Surrogate-model predictions

- film of CrSb(0001) on AgScO2(0001): ML-estimated r²SCAN+rVV10 (remark: this method failed a lab check: work of separation) work of separation 2.52 J/m²
- film of Pm(0001) on Na(110): ML-estimated r²SCAN+rVV10 work of separation 0.94 J/m²
- film of CuBS2(103) on CaMg2Bi2(10-11): ML-estimated r²SCAN+rVV10 work of separation 1 J/m²
- film of Ag2ZnSiO4(010) on t-HfO2(100): ML-estimated r²SCAN+rVV10 work of separation 1.95 J/m²
- Pb(001) on TaN-ended TaN(10−11) (tungsten carbide structure): ML-estimated r²SCAN+rVV10 (remark: this method has passed no lab check, and failed one on pairs that react) work of separation 1.59 J/m²
- film of TaO2(100) on NbGa3(101): ML-estimated r²SCAN+rVV10 work of separation 2.01 J/m²
- film of Fe4N(110) on YSi(010): ML-estimated r²SCAN+rVV10 work of separation 2.98 J/m²
- film of In(001) on HfGeO4(001): ML-estimated r²SCAN+rVV10 (remark: this method failed a lab check: work of separation) work of separation 0.46 J/m²